Estimates for ideal, clean interfaces

P-3m1 TiTe2(0001) on Pm-3m YAg(111) by surrogate r2SCAN+rVV10 => W_sep 1.61 J/m2
Ta2C (10-10) [P-3m1] on a Li2Se (110) [Fm-3m] substrate by surrogate r2SCAN+rVV10 (remark: this method failed a lab check: work of separation) => W_sep 1.44 J/m2